# Values estimated by a neural network for materials that may not exist

Crystal, Space group, Functional, Vibrational energy at 0 K [meV atom⁻¹]
ZrRuNiAl, No. 216, ML-DFT (r2SCAN), 36.0
SrCaSi, No. 129, ML-DFT (r2SCAN), 28.3
Li2MgSiS4, No. 31, ML-DFT (r2SCAN), 53.5
CeNbAl6In2O17, No. 146, ML-DFT (r2SCAN), 78
NaNiVO4, No. 74, ML-DFT (r2SCAN), 68.3
CuCS3, No. 11, ML-r2SCAN+rVV10, 60.1
SbN2Te2, C2/m, ML-DFT (r2SCAN), 38.7
C4H8Cl2NpO3, No. 15, ML-DFT (r2SCAN), 195
DyCuBi, No. 216, ML-DFT (r2SCAN), 18.6
Ba6La2SbPO12, No. 2, ML-DFT (r2SCAN), 48.9
Ag2B2Se3S, No. 81, ML-DFT (r2SCAN), 46.4
TmCrOSe2, No. 12, ML-DFT (r2SCAN), 40.2
MgPdI6, R-3, ML-r2SCAN+U, 18.6
Rb3V3P3Ru3Cl3O22, No. 2, ML-r2SCAN+U, 77
Cs2ScF5, No. 123, ML-DFT (r2SCAN), 38.0
SrMgGeSe4, Ama2, ML-r2SCAN+rVV10, 28.4
AlDyAsP, No. 160, ML-r2SCAN+rVV10, 39.1
Li2Mg10H10, No. 181, ML-DFT (r2SCAN), 101
CsCoAs, P4/nmm, ML-r2SCAN+rVV10, 25.1
ScMoWN5, No. 14, ML-DFT (r2SCAN), 78
Sc4N2S3, No. 12, ML-DFT (r2SCAN), 56.2
Cs4CdAs2Cl12, No. 166, ML-r2SCAN+rVV10, 22.9
C12H22O4, No. 2, ML-r2SCAN+rVV10, 209
Dy6CoTe2, P-62m, ML-r2SCAN+rVV10, 18.7
MgIn2Se4, No. 82, ML-r2SCAN+rVV10, 28.0
KH6C2Cl3F2, No. 221, ML-DFT (r2SCAN), 160
AgAl5Se8, No. 111, ML-r2SCAN+rVV10, 37.1
AgScO2, No. 194, ML-DFT (r2SCAN), 58.4
Ga3BiMo7O27, No. 2, ML-r2SCAN+rVV10, 72.5
Zr4Sc14Nb3N14, No. 10, ML-DFT (r2SCAN), 61.7
MgGa2S4, I-4, ML-r2SCAN+rVV10, 44.3
RaCu2O2, I41/amd, ML-DFT (r2SCAN), 43.5